Estimates, from a fitted model

The ML-estimated melting point of Ag5YO4 equals 1400 K.